Surrogate-model predictions for possibly hypothetical materials (not simulated directly).

With ML-r²SCAN+rVV10, we obtain for tetragonal Ta2Ni(110)/cubic LiF(100) (remark: this method failed a lab check) an ideal work of separation (W_sep) of 0.8 J/m^2.
With ML-r²SCAN+rVV10, we obtain for R-3m Ba3V2O8(01-12) on Im-3m Fe(110) (remark: this method failed a lab check) an ideal work of separation (W_sep) of 1.4 J/m^2.
With ML-r²SCAN+rVV10, we obtain for hexagonal Ru(10-11)/tetragonal Ga2AsP(100) [zincblende (110)] (remark: this method failed a lab check) an ideal work of separation (W_sep) of 3.3 J/m^2.
With ML-r²SCAN+rVV10, we obtain for tetragonal WB(001)/tetragonal CuInSe2(101) (remark: this method failed a lab check) an ideal work of separation (W_sep) of 1.3 J/m^2.